Machine-learning estimates, not calculations

Hf₃Ge₂(110) (P4/mbm)/Ni₂Si(001) (Pnma) by ML-r2SCAN+rVV10 -> work of separation 4.72 J/m²
Bi₂Ir₂O₇(111) (Fd3̄m)/CoSi₂(111) (Fm3̄m) by ML-r2SCAN+rVV10 -> work of separation 3.37 J/m²
Pm-3n V3Sb(110) on Im-3m Fe(110) by ML-r2SCAN+rVV10 -> work of separation 5.35 J/m²
KAuO₂(010) (Pmmm)/GaAs(110) (F4̄3m) by ML-r2SCAN+rVV10 -> work of separation 0.25 J/m²
I4/mmm TiH2(101) on P63/m LaBr3(11-20) by ML-r2SCAN+rVV10 (remark: this method failed a lab check: work of separation) -> work of separation 0.34 J/m²
Ti(0001) (P6₃/mmc)/NaHF₂(112̄0) (R3̄m) by ML-r2SCAN+rVV10 (remark: this method failed a lab check: work of separation) -> work of separation 0.91 J/m²
ZrSiS(001) (P4/nmm)/LaOF(100) (P4/nmm) by ML-r2SCAN+rVV10 (remark: this method failed a lab check: work of separation) -> work of separation 0.52 J/m²
La₂O₃(0001) (P3̄m1)/Li₂Te(111) (Fm3̄m) by ML-r2SCAN+rVV10 -> work of separation 0.75 J/m²
Al3Sc(111) on TiO2(110) (brookite structure) by ML-r2SCAN+rVV10 (remark: this method failed a lab check: a work of adhesion's change between two substrates) -> work of separation 1.6 J/m²
I4/mmm WSi2(110) on P21/c Ba2Bi2O5(10-1) by ML-r2SCAN+rVV10 (remark: this method failed a lab check: work of separation) -> work of separation 1.35 J/m²
Rh(001) on W-ended W2B(001) (CuAl2 structure) by ML-r2SCAN+rVV10 (remark: this method has passed no lab check, and failed one on pairs that react) -> work of separation 6.66 J/m²
Fd-3m ZrW2(110) on Ama2 Sr2GeSe4(100) by ML-r2SCAN+rVV10 (remark: this method failed a lab check: work of separation) -> work of separation 2.38 J/m²